Surrogate-model predictions for real and hypothetical materials (not simulated directly).

orthorhombic Ir<sub>4</sub>SnNiGa<sub>2</sub>La<sub>2</sub> (No. 25), vacancy-mediated Ir self-diffusion, path: the easiest; ML-r²SCAN on a learned potential's paths; barrier height for migration: 1.95 eV
Y7Zn2TeAs4 (Pm), (011) surface; ML-r2SCAN; vacuum work function: 3.29 eV
Al0.8125Ga0.1875As/InP on GaAs(001); ML-HSE06+SOC (remark: this method failed a lab check); conduction band offset (InP relative to Al<sub>0.8125</sub>Ga<sub>0.1875</sub>As): -0.40 eV
BaHfIr (P4/nmm), (102) surface; ML-RPBE; E<sub>ad</sub> of H using RPBE: -0.55 eV
orthorhombic Al<sub>4</sub>Ge<sub>3</sub> (No. 58), Ge vacancy (V<sub>Ge</sub>); ML-HSE06 (remark: further charges may be stable); charge-state transition level (0/+) referenced to the VBM: 0.30 eV
cubic Co<sub>7</sub>Ti (No. 229), vacancy-mediated Co self-diffusion, path: the easiest; ML-r²SCAN on a learned potential's paths; barrier height for migration: 0.90 eV
bilayer RhSe; ML-r²SCAN+rVV10 (remark: this method failed a lab check); work of separation: 0.541 J/m^2
tetragonal NiZrGe<sub>2</sub> (No. 129); ML-r2SCAN; G: 77 GPa
orthorhombic AlLiCs<sub>2</sub>P<sub>2</sub> (No. 72), P vacancy (V<sub>P</sub>); ML-r²SCAN+rVV10 with HSE06 band edges (remark: further charges may be stable); charge-state transition level (-/0) referenced to the VBM: 2.07 eV
Ca3NiSi6 (P-3); ML-r2SCAN; E<sub>form</sub>: -0.43 eV atom⁻¹
C8H14N4S (P-1); ML-r²SCAN+rVV10; electron band mass: 5.2 mₑ
non-crystalline GaSbS (atomic ratio Ga:Sb:S = 49:16:35); an ML model of a learned potential; density (d): 4.34 g/cm^3